ML-r2SCAN+rVV10 with HSE06 band edges predicts that K(110) in contact with TiO2-terminated SrTiO3(001) (cubic perovskite structure) has a barrier height ΦBn of -0.17 eV.
ML-r2SCAN+rVV10 with HSE06 band edges gives the R-3c AlF3(10-14)/I-42d CuGaS2(101) heterointerface a valence band discontinuity ΔEv (positive if higher in AlF3) of -6.52 eV.
ML-r2SCAN+U predicts that YP5O14 (P1) has a hole effective mass mh* of 16.1 m₀.
ML-r2SCAN with HSE06 band edges gives ZrCu5 in contact with 3C-SiC(001) (remark: this method failed a lab check) a barrier height ΦBn of 0.43 eV.